Rough figures, taken from calculations and perturbed at random.

The approximate HSE06 (VASP, unrelaxed) data give the shift of the electron barrier for the amorphous Ti0.50(Si,Ge)0.50 contact to Si0.5Ge0.5 with Ge replaced by B at film site 3 (neighbouring atoms 4 Ti and 3 Si, wide sample 3) as 0.10 eV.
If approximate r2SCAN (VASP, relaxed) is used for sample 2 of the contact of amorphous Co0.50Si0.50 on silicon with Si replaced by Ga at plane 3, site 3 (4 Si neighbours), the resulting shift of the electron barrier is about 0.39 eV.
We consider P_Si at the a-Co0.50Si0.50/Si contact (sample 1, plane 2, site 2, neighbours: 1 Co, 4 Si), for which the approximate HSE06+SOC shift of the electron barrier is -0.35 eV.
When Ga for Si in plane 3 (site 1, with 4 Si as neighbours) at a contact of amorphous Ti0.50Si0.50 on Si, sample 11 is treated with approximate HSE06+SOC, the shift of the electron barrier is 0.19 eV.
Approximate HSE06+SOC | a-Ti0.50Si0.50/Si (wide contact sample 1, dopant: P_Si, plane 4, site 8, NN: 4 Si) | shift of the electron barrier | -0.32 eV
In this work, the shift of the electron barrier for the amorphous Ti0.50(Si,Ge)0.50 contact to Si0.5Ge0.5 with As substituted for Ge at film site 24 (neighbours: 7 Ti, wide sample 6) at the approximate r2SCAN (VASP, relaxed, k points: 3) level is -0.11 eV.
Property: shift of the electron barrier; system: the Se-doped Si0.5Ge0.5/a-Ti0.50(Si,Ge)0.50 junction (wide sample 5, dopant on Si site 4 in layer 5, 4 neighboring Si); approximate HSE06+SOC value: -0.7 eV.
For sample 1 of the contact of amorphous Ti0.33Si0.67 on silicon with Si replaced by P at plane 4, site 1 (4 Si neighbours), the approximate HSE06+SOC shift of the electron barrier is about -1.01 eV.
For an amorphous Ti0.50Si0.50 contact on Si (sample 6) with Sb in place of the Si atom at site 1 in the film (adjacent to 2 Ti and 4 Si), approximate HSE06+SOC gives the shift of the electron barrier as -0.27 eV.
What does approximate r2SCAN (VASP, relaxed) give for the shift of the electron barrier of sample 22 of the contact of amorphous Ti0.50Si0.50 on silicon with Si replaced by B at plane 3, site 2 (4 Si neighbours)? about 0.54 eV.
Based on approximate HSE06+SOC, the shift of the electron barrier for sample 26 of the contact of amorphous Ti0.50Si0.50 on silicon with Si replaced by As at plane 3, site 4 (4 Si neighbours) is estimated at about -0.32 eV.
Result for sample 14 of the contact of amorphous Ti0.50Si0.50 on silicon with Si replaced by S at plane 2, site 1 (4 Si neighbours), approximate r2SCAN (Ansatz, on VASP's structure, k points: 4) level, shift of the electron barrier: about 0.0 eV.
Applied to In for Si in plane 2 (site 4, with 4 Si as neighbours) at a contact of amorphous Mo0.33Si0.67 on Si, sample 2, approximate r2SCAN (VASP, relaxed) gives the shift of the electron barrier as about 0.07 eV.
In the approximate r2SCAN (VASP, relaxed) description of interstitial S in the amorphous film of an a-Ti0.50(Si,Ge)0.50/Si0.5Ge0.5 contact (site 3, 3 Ti, 3 Ge and 2 Si neighbors, sample 5), the shift of the electron barrier is about 0.09 eV.
The approximate r2SCAN (VASP, relaxed, force limit: 0.01) number for the shift of the electron barrier of S for Ge in the film (site 8, with 4 Ti and 2 Ge as neighbours) at a contact of amorphous Ti0.50(Si,Ge)0.50 on Si0.5Ge0.5, wide sample 3 is about -0.10 eV.
For sample 11 of the contact of amorphous Ti0.50Si0.50 on silicon with Si replaced by As at plane 5, site 1 (4 Si neighbours), the shift of the electron barrier expected from approximate r2SCAN (VASP, relaxed) is -0.66 eV.
Estimated shift of the electron barrier for B in a void of the film (site 2, with 1 Ti and 2 Si as neighbours) at a contact of amorphous Ti0.50Si0.50 on Si, sample 4 (approximate r2SCAN (VASP, relaxed, k points: 4)): 0.23 eV.
The approximate r2SCAN (VASP, relaxed) value of the shift of the electron barrier for sample 24 of the a-Ti0.50(Si,Ge)0.50/Si0.5Ge0.5 contact stack with S in place of Si in the amorphous layer (site 2, coordination shell of 4 Ti, 1 Ge and 3 Si) is 0.2 eV.
